# Output of a DFT surrogate for materials that may not exist

We ran ML-r²SCAN+U on CdMn7Y16O32 [Cm] and found that its bulk modulus is 139 GPa.
We ran ML-r2SCAN on a (101)-oriented surface of orthorhombic RbAgTe [Pnma] and found that its ionization potential is 3.45 eV.
We ran ML-r2SCAN on tetragonal FeCo3NiPd3Rh4 [I4/m] and found that its plasma frequency is 4.68 eV.
When Mg4SO3 [P-3m1] is calculated with ML-r2SCAN, the hole mass is 1.61 m_e.
When a (041)-oriented surface of orthorhombic TaGaNi3Pd3 [Cmmm] is calculated with ML-r2SCAN, the work function is 4.67 eV.
We ran ML-r²SCAN+rVV10 on a bilayer of HgBi2O4 (remark: this method failed a lab check) and found that its work of separation is 0.499 J/m².
We ran ML-r2SCAN on tetragonal PdO [P-421c] (temperature: 300) and found that its mean lattice thermal conductivity with one isotope of each element at 300 K by the Boltzmann equation in r2SCAN is 73 W/(m K).
We ran ML-r²SCAN with HSE06's shift on lanthanum zirconium magnesium oxide glass (La0.66Zr0.29Mg0.05O1.62) (remark: a learned potential made the glass; this method failed a lab check) and found that its predicted Tauc gap is 5.13 eV.
When tetragonal HfTaCo2Ir2Zn2 [P-4m2] is calculated with ML-r2SCAN, the shear modulus is 73 GPa.
When monoclinic C12H10Cd [P21/c] is calculated with ML-r²SCAN+rVV10, the mean electron mass is 2.67 electron masses.
We ran ML-r2SCAN on monoclinic Al5FePd3Rh4Au3 [Pm] and found that its energy of formation is -0.65 eV per atom.
When tetragonal CsBeCl3 [I-4] is calculated with ML-r²SCAN+rVV10, the mean electron mass is 0.43 electron masses.
We ran ML-r²SCAN+rVV10 on a neutral selenium vacancy in tetragonal Rb2SeCl4 [P4/mmm] (Se-rich chemical potentials) and found that its defect formation energy is 1.19 eV.
We ran an ML model of the study of a defect (r²SCAN, against HSE06's band edges) on a lithium interstitial defect in hexagonal ZnO [P63mc] (remark: further charges may be stable) and found that its defect's formation energy in mid-gap, under the growth that favours it is -0.33 eV.
When tetragonal In2SnSe3 [P42/ncm] is calculated with ML-HSE06, the predicted band gap is 0.00 eV.
When tetragonal SrPd2Si2 [I4/mmm] is calculated with ML-r2SCAN, the plasma frequency is 5.52 eV.
We ran ML-r²SCAN with HSE06 band edges on a phosphorus vacancy in monoclinic LaPO4 [P21/c] (remark: further charges may be stable) and found that its transition level above valence band (+1/0) is 2.33 eV.
We ran ML-r2SCAN on ScZn/Si(110) and found that its interface energy is -0.13 J/m².
When orthorhombic Ti7Cu8Ru8S42O3 [Cmcm] is calculated with ML-r2SCAN, the energy of formation is -0.80 eV per atom.
We ran ML-r2SCAN on a (21-30)-oriented surface of hexagonal OsSn3 [P-6m2] and found that its surface energy is 0.87 J/m².
When a neutral hafnium vacancy in orthorhombic HfSi [Cmcm] (Hf-rich chemical potentials) is calculated with ML-r2SCAN, the defect formation energy is 3.51 eV.
We ran ML-HSE06 with spin–orbit coupling on an Al0.4375In0.5625P/Al0.875Ga0.125As0.5625P0.4375 heterostructure, pseudomorphic on GaAs(001) (remark: this method failed a lab check) and found that its electron barrier from the first layer into the second is -0.21 eV.
When a (100)-oriented surface of orthorhombic Ca2InGaON2 [Pnma] is calculated with ML-r2SCAN, the surface energy is 0.86 J/m².
We ran ML-HSEsol on BaIn2O4 [Fd-3m] and found that its energy of formation is -1.99 eV per atom.